Machine-learning estimates, not calculations

- TiAl<sub>3</sub>(001)/monoclinic Al<sub>2</sub>O<sub>3</sub>(100) stack: estimated r²SCAN+rVV10 (remark: this method failed a lab check: work of separation) work of separation 0.6 J/m²
- TmTl(110)/MgSe(100) stack: estimated r²SCAN+rVV10 (remark: this method failed a lab check: work of separation) work of separation 1 J/m²
- MgAg(111)/Li<sub>2</sub>Se(111) stack: estimated r²SCAN+rVV10 (remark: this method failed a lab check: work of separation) work of separation 0.6 J/m²
- MgSb<sub>2</sub>O<sub>6</sub>(100)/NaH(100) stack: estimated r²SCAN+rVV10 work of separation 0.6 J/m²
- LuMg(110)/PrHg(111) stack: estimated r²SCAN+rVV10 work of separation 1.9 J/m²
- ZrTe<sub>2</sub>(0001)/ZrH<sub>2</sub>(101) stack: estimated r²SCAN+rVV10 work of separation 0.8 J/m²
- P42/n Hf3Ge(100) on I41/amd TiO2(112): estimated r²SCAN+rVV10 (remark: this method failed a lab check: work of separation) work of separation 2.4 J/m²
- HfRu(111)/NbRu(110) stack: estimated r²SCAN+rVV10 work of separation 4.7 J/m²
- AcH<sub>2</sub>(111)/Zr<sub>5</sub>Si<sub>3</sub>(0001) stack: estimated r²SCAN+rVV10 work of separation 1.9 J/m²
- NbIr(101)/NbGe<sub>2</sub>(0001) stack: estimated r²SCAN+rVV10 work of separation 4.4 J/m²
- Hf<sub>2</sub>Ge(112)/YAg(110) stack: estimated r²SCAN+rVV10 work of separation 2.8 J/m²
- ZrSi(001)/ZrIr<sub>3</sub>(100) stack: estimated r²SCAN+rVV10 work of separation 5.2 J/m²
- SiO<sub>2</sub>(101) [P4<sub>1</sub>2<sub>1</sub>2]/rhombohedral CuAlO<sub>2</sub>(11-20) stack: estimated r²SCAN+rVV10 work of separation 1.4 J/m²
- ScPd<sub>3</sub>(110)/Cr<sub>3</sub>C<sub>2</sub>(001) stack: estimated r²SCAN+rVV10 work of separation 3.6 J/m²
- K(110)/W<sub>2</sub>B(101) stack: estimated r²SCAN+rVV10 work of separation 1.2 J/m²